Learned estimates of DFT results for real and hypothetical materials:

- Lu(SH)S in Cmc21: ML-r2SCAN+rVV10 (remark: without LO-TO splitting) highest zone-center phonon 2460 cm-1
- non-crystalline Se0.4Si0.31Ge0.19S0.1: ML-r2SCAN+rVV10 (remark: a learned potential made the glass) density 3.5 g/cm³
- a-Fe0.56Co0.18Y0.14Ta0.12: ML-r²SCAN (remark: a learned potential made the glass) formation energy 0.1 eV/atom
- ScAs/Si (110) interface: ML-r2SCAN with HSE06 band edges (remark: this method failed a lab check) electron barrier 0.5 eV
- niobium pentoxide (Nb2O5) in No. 225: ML-HSE estimated band gap 3.6 eV
- XeCl2 in I4/mmm, (001) surface: ML-r²SCAN ionization potential 7.2 eV
- Bi in Rh at 500 K: ML-r²SCAN free energy of segregation to grain boundaries -1.0 eV
- RbGeTmTe3 in P21/m: ML-r2SCAN+rVV10 electron effective mass 0.4 m_e